Estimates from a network trained on simulations for possibly hypothetical materials.

At the ML-DFT (r2SCAN) level, V2Se3O8 (C2/c) shows a distance to the next valence band of 0.010 eV.
At the ML-DFT (r2SCAN) level, VBO₄ (#2) shows a distance to the next valence band of 0.008 eV.